{"formula": "KCa7(O2)8", "sg": "P1", "xc": "ML-r²SCAN and HSE06", "static dielectric constant ε0": 8.9}
{"formula": "LaOS", "sg": "Cmce", "case": "N on O's site, in the growth that favours it most", "xc": "ML-r²SCAN with HSE06 band edges", "remark": "further charges may be stable", "formation energy with the Fermi level at midgap [eV]": 2.62}
{"formula": "Mg5Zn6", "sg": "Cmmm", "xc": "ML-r2SCAN", "estimated E_gap [eV]": 0.00}
{"formula": "ZrAs contact to β-Ga2O3(001)", "xc": "ML-r²SCAN with HSE06 band edges", "remark": "this method failed a lab check", "electron injection barrier [eV]": -0.06}
{"formula": "LaP2O2N3", "sg": "P21/c", "xc": "ML-r²SCANh", "ion-clamped dielectric constant": 4.06}
{"formula": "hexagonal Zr2InN(10-10) contact to rhombohedral Bi2Se3(0001)", "xc": "ML-r²SCAN+rVV10 with HSE06 band edges", "remark": "this method failed a lab check", "electron injection barrier [eV]": -0.75}
{"formula": "MgIn2F8", "sg": "C2/m", "case": "interstitial F diffusion, ion charge: -1, path: the easiest", "xc": "ML-r²SCAN on a learned potential's paths", "migration energy barrier [eV]": 0.39}
{"formula": "PbO", "sg": "Fm-3m", "xc": "ML-r²SCAN+rVV10", "αV/3 at room temperature [×10⁻⁶ K⁻¹]": 19.1}
{"formula": "a-Co50B36Hf14", "xc": "ML-r2SCAN", "remark": "a learned potential made the glass", "mass density [g/cm3]": 9.59}
{"formula": "Mg0.3125Zn0.6875O/Al0.5Ga0.5N heterojunction, coherently strained to (10−10)-oriented GaN", "xc": "ML-HSE06 + SOC", "remark": "this method failed a lab check", "barrier height for holes going from Mg0.3125Zn0.6875O to Al0.5Ga0.5N [eV]": 0.09}
{"formula": "amorphous Ti41Mo29Ge20Ta10 oxide", "xc": "ML-r2SCAN", "remark": "a learned potential made the glass", "ε(0)": 15.7}
{"formula": "WSc6O12", "sg": "P42/mnm", "xc": "ML-PBEsol", "compression modulus [GPa]": 185}
{"formula": "As2PtAu2SeS5", "sg": "P1", "case": "(0 1 0) slab", "xc": "ML-r²SCAN+rVV10", "ionisation energy [eV]": 5.80}
{"formula": "ordered Cd0.25Zn0.75Se", "sg": "P-43m", "case": "S_Se center, in the growth that favours it most", "xc": "ML-r²SCAN+rVV10 with HSE06 band edges", "remark": "further charges may be stable", "formation energy with the Fermi level at midgap [eV]": 0.07}
{"formula": "non-crystalline 53.7SiO2-41.1GeO2-5.3Al2O3 (mol%)", "xc": "ML-r²SCAN+rVV10", "remark": "a learned potential made the glass", "formation energy relative to the pure elements [eV/atom]": -2.49}
{"formula": "Ru3P4", "sg": "P21/m", "case": "(0 0 1) slab", "xc": "ML-RPBE", "electron work function [eV]": 4.82}